Estimates, from a fitted model

Columns: ML-estimated Debye temperature [K]; ML-estimated incompressibility [GPa]; ML-estimated T_m [kelvins]; ML-estimated enthalpy of formation from the elements [eV/atom]
Ni₅Ti (#191) 451 199 1604 -0.29
PtAl₃B 417 148 1450 -0.52
In₂Ni₂Nb 283 140 1341 -0.23
LaSr₀.₂₄Ba₀.₇₆NiO₄ 359 121 1795 -2.69
Ho₀.₉₇Sm₀.₀₃AgGe 306 93 1710 -0.68
MgGe₂Sb 262 52 798 -0.14
YFePO₀.₉₄F₀.₀₆ 417 116 1883 -2.14
Er₃Fe₇CoGe₃Pt₃ 292 150 1555 -0.57
PdC2 397 136 1383 0.34
In₄Ru₅La₂ 225 120 1550 -0.27
YGePt 284 133 1950 -1.16
FeCdBa₂O₆ 329 108 1423 -2.04
CoSe0.9S0.1 291 81 1257 -0.35
Pt₂Ce₃ 146 63 1484 -0.98
Zn2BH8C4Br2O3 246 15.9 555 -0.70
Zn2Ge 321 71 789 -0.04